AuNiBa2N (P4/mmm, no. 123); ML-DFT (r2SCAN); E_f -0.62 eV atom⁻¹
AlFe3Tb2 (R-3m, no. 166); ML-DFT (r2SCAN); E_f -0.12 eV atom⁻¹
Fe(CO3)(OH)2 (P21, no. 4); ML-DFT (r2SCAN); E_f -1.32 eV atom⁻¹
Pt3SrCu3 (P-6m2, no. 187); ML-DFT (r2SCAN); E_f -0.42 eV atom⁻¹
Ru3V2Sc3 (Immm, no. 71); ML-DFT (r2SCAN); E_f -0.44 eV atom⁻¹
Ti2Al6Ge8W (P-6, no. 174); ML-DFT (r2SCAN); E_f -0.08 eV atom⁻¹
Rh2PdSi2 (P4/mbm); ML-DFT (r2SCAN); E_f -0.72 eV atom⁻¹
CuCoYLa (Amm2, no. 38); ML-DFT (r2SCAN); E_f -0.06 eV atom⁻¹
Ge7CF32 (I-43m, no. 217); ML-DFT (r2SCAN); E_f -2.45 eV atom⁻¹
Pd2IrCu2 (Pmmn, no. 59); ML-DFT (r2SCAN); E_f 0.02 eV atom⁻¹
Ga11In12Si2P23 (P-1, no. 2); ML-DFT (r2SCAN); E_f -0.36 eV atom⁻¹
Hg6CdTi9C3N2 (P1, no. 1); ML-DFT (r2SCAN); E_f -0.76 eV atom⁻¹
YVO4 (I41/a); ML-DFT (r2SCAN); E_f -3.28 eV atom⁻¹
Ga2CaF8 (C2/m, no. 12); ML-optB86b-vdW; E_f -3.07 eV atom⁻¹
Au2HgHI11 (P21/c, no. 14); ML-r2SCAN+rVV10; E_f -0.10 eV atom⁻¹
Co2PtAl3 (P4/mmm); ML-DFT (r2SCAN); E_f -0.70 eV atom⁻¹
Pd5Hg2Cd3Br15Cl10 (P1, no. 1); ML-r2SCAN+rVV10; E_f -0.68 eV atom⁻¹
CdV3O7 (Pnma); ML-r2SCAN+U; E_f -2.29 eV atom⁻¹
Ti3GeGa (C2/m); ML-DFT (r2SCAN); E_f -0.54 eV atom⁻¹
SrNi3O4 (Cmmm, no. 65); ML-DFT (r2SCAN); E_f -1.53 eV atom⁻¹
GaZnLiSi3AsTe (R-3m, no. 166); ML-DFT (r2SCAN); E_f -0.32 eV atom⁻¹
Al2CaSi2 (P-3m1, no. 164); ML-DFT (r2SCAN); E_f -0.36 eV atom⁻¹
silver rhodanide (Pnnm, no. 58); ML-DFT-PBEsol; E_f 0.20 eV atom⁻¹
Cr3Ta2C2 (I4/mmm, no. 139); ML-DFT (r2SCAN); E_f -0.23 eV atom⁻¹
Zr2SeB2 (P4/mbm, no. 127); ML-DFT (r2SCAN); E_f -1.01 eV atom⁻¹
Au12As4S13 (Cmmm, no. 65); ML-DFT (r2SCAN); E_f -0.07 eV atom⁻¹
ScCu8Ba15O24 (P-1, no. 2); ML-r2SCAN+U; E_f -2.28 eV atom⁻¹
Cu2Ba4B3O14 (Pmm2, no. 25); ML-DFT (r2SCAN); E_f -2.19 eV atom⁻¹
Co6Fe11Al4 (P4bm, no. 100); ML-DFT (r2SCAN); E_f -0.22 eV atom⁻¹
Cd3MgTe3Se (P1, no. 1); ML-hybrid DFT (HSE06); E_f -0.74 eV atom⁻¹
Ba2TeI2 (P-3m1); ML-r2SCAN+rVV10; E_f -2.07 eV atom⁻¹
TlMgEu (Pnma, no. 62); ML-DFT (r2SCAN); E_f -0.44 eV atom⁻¹